Machine-learning estimates, not calculations

compound  space group  case  theory  migration barrier [eV]
Y2O3  Ia-3  Se migration by the vacancy mechanism, bixbyite, on O's site, paired with a vacancy of O, charge 0  ML-estimated DFT-HSE06  2.9
rutile titanium(IV) oxide  -  F_i diffusion, 1+ charge state  estimated DFT-r2SCAN  1.5
MgO  Fm-3m  P migration by the interstitial mechanism, rock-salt, charge +5  estimated DFT-HSE06  3.38
zircon-type hafnium(IV) silicate  -  Zn_i diffusion, 1+ charge state  ML-predicted DFT-r2SCAN  0.15
4H-carborundum  -  N_i diffusion, 1+ charge state  estimated DFT-r2SCAN  2.56
ZnS  F-43m  Ti migration by the vacancy mechanism, zinc-blende, on Zn's site, paired with a vacancy of Zn, charge -2  estimated DFT-r2SCAN  1.49
zinc-blende boron nitride  -  Pt_i diffusion, 1+ charge state  surrogate DFT-r2SCAN  1.23
AlN  P63mc  Pt migration by the interstitial mechanism, wurtzite, charge +2  surrogate DFT-HSE06  1.71
ordered ferroelectric hafnium zirconate  -  Cu_i diffusion, 1+ charge state  ML-DFT-HSE06  1.15
Sc2O3  Ia-3  Re migration by the vacancy mechanism, bixbyite, on Sc's site, paired with a vacancy of Sc, charge -4  estimated DFT-r2SCAN  2.95
rutile germanium oxide  -  Br_i diffusion, 1+ charge state  surrogate DFT-r2SCAN  0.69
LiTaO3  R3c  Br migration by the interstitial mechanism, rhombohedral, charge +3  ML-estimated DFT-r2SCAN  1.82
α-quartz silicon(IV) oxide  -  Fe_i diffusion, 3+ charge state  ML-estimated DFT-HSE06  0.23